Machine-learning estimates, not calculations

ZnSb(001) (Pbca) on a CaMg₂As₂(0001) (P3̄m1) substrate by ML-estimated r²SCAN+rVV10 -> work of interfacial separation 0.56 J m-2
Li(110)/Mo-ended Mo₂B(001) by ML-estimated r²SCAN+rVV10 (remark: this method has passed no lab check, and failed one on pairs that react) -> work of separation (WoS) 2.17 J m-2